Estimates, from a fitted model

For each compound: ML-estimated bandgap [electron volts]; ML-estimated coefficient of thermal conductivity [W/(cm K)]
Cs<sub>2</sub>LiCeCl<sub>6</sub>: 3.91, 0.0070
SrAs<sub>3</sub>: 0.73, 0.0119
V<sub>2</sub>Rb<sub>3</sub>CuSe<sub>12</sub>: 1.06, 0.0073
Gd<sub>2</sub>ZnO<sub>4</sub>: 4.64, 0.0353
Cu<sub>1.92</sub>Zn<sub>0.784</sub>Cd<sub>0.196</sub>Ge<sub>0.18</sub>Si<sub>0.85</sub>Se<sub>4</sub>: 1.92, 0.0150
CdAl<sub>2</sub>GeS<sub>6</sub>: 3.38, 0.0149
Al5In2PdSe13: 2.00, 0.0125
GeTe<sub>0.4</sub>S<sub>1.6</sub>: 2.44, 0.0229
BiS<sub>2</sub>SbTe: 0.42, 0.0068
Zn<sub>2</sub>C: 1.30, 0.136
Yb<sub>1.94</sub>Nd<sub>0.06</sub>Ge<sub>2</sub>O<sub>7</sub> (#227): 3.65, 0.0412
PtC<sub>4</sub>S<sub>6</sub>F<sub>6</sub>: 2.60, 0.0257
Nd<sub>4</sub>S<sub>3</sub>O<sub>4</sub> (#38): 2.60, 0.0316
BaSn<sub>0.58</sub>Fe<sub>0.42</sub>O<sub>3</sub>: 1.81, 0.0391
K<sub>4</sub>CrBr<sub>6</sub>: 2.47, 0.0073
NaN<sub>0.95</sub>F<sub>0.05</sub>O<sub>2</sub>: 3.34, 0.0185
Na<sub>0.8</sub>Li<sub>1.2</sub>KSb: 1.38, 0.0150
Pb<sub>0.84</sub>Sr<sub>0.16</sub>S: 1.16, 0.0083
Sr<sub>0.3</sub>Pb<sub>0.7</sub>Se: 1.11, 0.0089
Li<sub>2</sub>GeO<sub>6</sub>S: 6.37, 0.0342
KNb3Se1.84S0.16O12: 3.47, 0.0168
Nb2Tl3Cu0.9Rb0.1Se12: 0.90, 0.0065
Lu<sub>2.91</sub>Sm<sub>0.09</sub>NbO<sub>7</sub>: 3.79, 0.0103
CsSn0.23Ge0.77Br3: 2.31, 0.00401
InSmO<sub>2</sub>Se: 2.27, 0.0450
BN<sub>0.7</sub>P<sub>0.3</sub>: 3.17, 0.81
Hf0.9Si0.1O2: 5.97, 0.0385
Al<sub>0.135</sub>Ga<sub>0.365</sub>In<sub>0.5</sub>P<sub>0.99</sub>As<sub>0.01</sub>: 2.05, 0.077
CsHoMgSe<sub>3</sub>: 2.85, 0.0103
MgCr2Te4: 0.71, 0.0223
Li<sub>1.63</sub>CdCu<sub>0.37</sub>PbS<sub>4</sub>: 1.49, 0.0144
SrHf<sub>0.25</sub>P<sub>2</sub>Pt<sub>0.75</sub>O<sub>8</sub>: 2.57, 0.0249